Learned estimates of DFT results for possibly hypothetical materials (not simulated directly):

We ran ML-r²SCAN on a neutral Al vacancy in Zr6RhAl2 (P-62m) and found that its change of the net moment by a vacancy is 0.00 μB. We ran ML-r²SCAN+rVV10 on neutral V_In in In5As3Se3 (Cm) and found that its change of the net moment by a vacancy is 0.57 μB. We ran ML-r²SCAN+rVV10 on neutral V_Te in KRh2Te (Fm-3m) and found that its change of the net moment by a vacancy is -0.05 μB. When neutral V_Se in AgCd2AlSe4 (I-42m) is calculated with ML-r²SCAN, the change of the net moment by a vacancy is 0.00 μB. When neutral V_N in NaHf6N7 (P-3m1) is calculated with ML-r²SCAN, the change of the net moment by a vacancy is 0.00 μB. We ran ML-r²SCAN on a neutral C vacancy in Na14Zn12C13 (R3) and found that its change of the net moment by a vacancy is 0.00 μB. We ran ML-r²SCAN on neutral V_O in calcium metatantalate (C2/m) and found that its change of the net moment by a vacancy is 0.00 μB. We ran ML-r²SCAN on neutral V_O in ScHf4O4 (I4/m) and found that its change of the net moment by a vacancy is 0.00 μB. When neutral V_O in C8H11ClCuN2O3S (P-1) is calculated with ML-r²SCAN, the change of the net moment by a vacancy is 0.00 μB. When a neutral Ge vacancy in SrPd6Ge4 (P-6m2) is calculated with ML-r²SCAN, the change of the net moment by a vacancy is 0.00 μB. When a neutral Sc vacancy in Sc3AsSe6 (P-1) is calculated with ML-r²SCAN+rVV10, the change of the net moment by a vacancy is 0.79 μB. We ran ML-r²SCAN on neutral V_O in MnScHf3O5 (R3m) and found that its change of the net moment by a vacancy is 0.01 μB. We ran ML-r²SCAN on neutral V_S in RbKS3 (Cmc21) and found that its change of the net moment by a vacancy is 0.00 μB. We ran ML-r²SCAN on a neutral Hg vacancy in Y15Ag3Sn2Hg4 (I4/mmm) and found that its change of the net moment by a vacancy is 0.00 μB. We ran ML-r²SCAN on neutral V_Sn in Sr2ZnSnS5 (Cmc21) and found that its change of the net moment by a vacancy is 0.00 μB. When a neutral Nb vacancy in Y2AlNb (Cmcm) is calculated with ML-r²SCAN+rVV10, the change of the net moment by a vacancy is 0.00 μB. We ran ML-r²SCAN on neutral V_Bi in Bi4SiSe7 (P-3m1) and found that its change of the net moment by a vacancy is 0.01 μB. When neutral V_O in strontium chromite (Pnma) is calculated with ML-r²SCAN, the change of the net moment by a vacancy is 1.25 μB. When neutral V_Cd in Cd3Hg4Bi4Se12 (P1) is calculated with ML-r²SCANh, the change of the net moment by a vacancy is 0.00 μB. When neutral V_Al in WAlAu (I41/amd) is calculated with ML-r²SCAN, the change of the net moment by a vacancy is 0.00 μB. We ran ML-r²SCAN on neutral V_N in Sr5TaN5 (Pbcm) and found that its change of the net moment by a vacancy is 0.92 μB. We ran ML-GGA-PBEsol on neutral V_O in SRO (P6/mmm) and found that its change of the net moment by a vacancy is 0.03 μB. When neutral V_N in Zr4TaN5 (P1) is calculated with ML-r²SCAN, the change of the net moment by a vacancy is 0.00 μB. We ran ML-r²SCAN+rVV10 on a neutral Se vacancy in Ca11LaCd10P9Se9 (Cm) and found that its change of the net moment by a vacancy is 0.00 μB.